| Formula | Method | Remark | n-type barrier height [eV] |
|---|---|---|---|
| YB2/Si(100), with segregated Sb | ML-r2SCAN with HSE06 band edges | this method failed a lab check | 0.34 |
| YZn/diamond(111) | ML-r2SCAN with HSE06 band edges | this method failed a lab check | 4.21 |
| TiCr2/c-BN(001) | ML-r2SCAN with HSE06 band edges | this method failed a lab check | 3.20 |
| YTe/Ga2AsP(001) | ML-r2SCAN with HSE06 band edges | this method failed a lab check | 0.95 |
| ScNi/AlN(000-1) | ML-r2SCAN with HSE06 band edges | this method failed a lab check | 1.63 |
| RhSi/6H-SiC(000-1) | ML-r2SCAN with HSE06 band edges | this method failed a lab check | 1.25 |
| TaPt3/3C-SiC(100) | ML-r2SCAN with HSE06 band edges | this method failed a lab check | 0.76 |
| YSe/4H-SiC(0001) | ML-r2SCAN with HSE06 band edges | this method failed a lab check | 1.20 |
| IrSn/BeTe(001) | ML-r2SCAN with HSE06 band edges | this method failed a lab check | 1.87 |
| Mo2N/Si(100) | ML-r2SCAN with HSE06 band edges | this method failed a lab check | 0.56 |
| ScSi/GaN(000-1) | ML-r2SCAN with HSE06 band edges | this method failed a lab check | 0.72 |
| ZrNi2Si2 on InGaAs2(001) | ML-r2SCAN with HSE06 band edges | this method failed a lab check | -0.02 |
| MgY/AlGaN2(000-1) | ML-r2SCAN with HSE06 band edges | this method failed a lab check | 1.59 |
| W/CdS(000-1) | ML-r2SCAN with HSE06 band edges | this method failed a lab check | 0.41 |
| MoN/Si(111), with segregated Pt | ML-r2SCAN with HSE06 band edges | this method failed a lab check | 0.48 |
| V3Pt/H-terminated diamond(100) | ML-r2SCAN with HSE06 band edges | this method failed a lab check | 4.62 |